Surrogate-model predictions

| crystal | space group | system | functional | result |
|---|---|---|---|---|
| monoclinic HfO2 | P21/c | extra Hf atom between lattice sites paired with substitutional In on the Hf site at nearest-neighbour distance | ML-estimated HSE06 | energy lowering upon pairing, In_Hf(-1) + Hf_i(-1) → In_Hf–Hf_i(-2) 0.7 eV |
| 4H-SiC | P63mc | Sn_Si-C_i pair | ML-predicted HSE06 | neutral complex dissociation energy -0.09 eV |
| cubic Y2O3 | Ia-3 | S_O-Ta_Y pair | ML-predicted HSE06 | fixed-charge binding energy (q = +4) -0.62 eV |
| zinc-blende GaSb | - | In replacing a Ga atom paired with Mo at a Ga site | ML-HSE06 | complex binding energy, In_Ga(0) + Mo_Ga(-1) → In_Ga–Mo_Ga(-1) 0.03 eV |
| beta-Ga2O3 | C2/m | complex of carbon in place of one gallium atom and an oxygen atom at an interstitial site | ML-estimated HSE06 | binding energy (positive if they attract) (Fermi level at the host's own trapped hole's level) 0.99 eV |
| bixbyite In2O3 | - | one Te atom in place of a host O atom as a nearest neighbour of Mg at a site normally held by In | estimated HSE06 | binding energy when E_F lies at mid-gap 1.79 eV |
| B4 ZnO | - | Si_Zn-N_i pair | ML-HSE06 | equilibrium binding energy at mid-gap 1.24 eV |
| β-Si3N4 | - | first-neighbour pair formed by Te occupying one N site and O at an interstitial site | surrogate HSE06 | binding energy (positive if they attract) (Te_N(+2) + O_i(+1) → Te_N–O_i(+3)) 1.77 eV |
| 2H-WS2 | P63/mmc | O_S-Zr_W complex | estimated HSE06 | complex binding energy, O_S(0) + Zr_W(-1) → O_S–Zr_W(-1) 0.55 eV |
| cuprite Cu2O | - | W on the Cu sublattice directly beside the H_i defect | surrogate HSE06 | binding energy evaluated at the conduction band's bottom 0.49 eV |
| low quartz (SiO2) | - | K replacing a Si atom paired with a Sn atom occupying a Si site | ML-estimated HSE06 | neutral-state association energy 0.83 eV |
| silicon | - | C atom at an interstitial site next to a Cl_i interstitial | ML-estimated HSE06 | binding energy evaluated at the valence band's top 1.27 eV |
| bulk hexagonal BN | - | C on B's site next to Se on N's site | ML-estimated HSE06 | E_B (neutral) 2.24 eV |
| zinc-blende ZnTe | - | Be_Zn-Na_Zn complex | ML-HSE06 | binding energy of the neutral pair 0.16 eV |
| diamond (C) | - | nearest-neighbor pair of S on the C site and a Hf atom occupying a C site | ML-estimated HSE06 | pair binding energy (Hf_C(0) + S_C(+2) → Hf_C–S_C(+2)) 0.16 eV |
| wurtzite BeO | - | F occupying one O site next to Cl at a site normally held by O | surrogate HSE06 | binding energy of the 0 complex 1.65 eV |